A machine-learned model estimated all of the following values to approximate the stated functional; they are not calculations or measurements. Some random noise has been added.

Note on Co (0001) on Sr-terminated orthorhombic perovskite-type SrHfO$_{3}$ (101) with an amount of C equivalent to 0.43 ML trapped beneath the film (remark: this method failed a lab check: a work of adhesion's change between two substrates): relaxed work of separation with ML-predicted r²SCAN+rVV10 is 1.57 J/m2.
Using ML-predicted r²SCAN, we find that the dopant segregation energy for one Sc atom in an interstitial position at an interface site in the TaRu/Si (111) stack (remark: an idealized interface) is -3.11 eV.
Checked the ML-predicted HSE06 complex binding energy (positive = bound) for neutral defects for F on O's site next to Fe on Ce's site in ceria (CeO2) (Fm-3m) and got 1.6 eV.
Going by ML-predicted r²SCAN, the segregation energy for an extra Li atom between lattice sites located at the Si (100)/a-Hf$_{2}$La$_{2}$O$_{7}$ boundary (remark: an idealized interface; a learned potential made the glass) should be -1.9 eV.
ML-predicted HSE06 | La on the Ge site adjacent to a Hf interstitial in zinc-blende SiGe (No. 216, an ordered alloy) | E_bind for neutral pair from neutral constituents (positive = bound) | about 2.7 eV
For the Ir (111)/monazite-type LaPO$_{4}$ (001) stack with a sheet density of 3.3e14 P atoms per cm² between the layers (remark: this method failed a lab check: a work of adhesion's change between two substrates), the work of separation (relaxed, with the impurity staying on whichever surface gives the lower energy) at the ML-predicted r²SCAN+rVV10 level of theory is about 0.44 J/m2.
For the dopant segregation energy for substitutional B on the Si site sitting between the VNi$_{3}$ film and the Si (110) surface (remark: an idealized interface), the ML-predicted r²SCAN value is about -0.5 eV.
For In (101) on C49-type ZrSi$_{2}$ (001) with 5.5 B atoms per square nanometre between them (remark: this method has passed no lab check, and failed one on pairs that react), the ML-predicted r²SCAN+rVV10 interfacial work of separation (both surfaces relaxed, impurity retained by the one that binds it more strongly) is 1.2 J/m2.
Here the segregation energy per atom (most stable interface position minus a position inside the semiconductor) for interstitial Na at the boundary between Si (100) and a film of Ti (hcp) (remark: an idealized interface) is given by ML-predicted r²SCAN as -2.1 eV.
